Values estimated by a neural network for possibly hypothetical materials (not simulated directly)

[ML-r2SCAN] IrLaO3 (No. 63): shear modulus μ = 71 GPa
[ML-r2SCAN] BiIrO6SnTi (No. 160): electronic part of the relative permittivity at the r²SCAN level = 8.4
[ML-r2SCAN+rVV10] I4/mmm MoSi2(001) deposited on Fm-3m Ar(110) (remark: this method failed a lab check): work of separation (WoS) = 0.13 J/m2
[ML-HSE06] (1 1 0)-oriented Cd3P2S2Si surface (No. 115), from the bulk band edges: ionization energy = 5.99 eV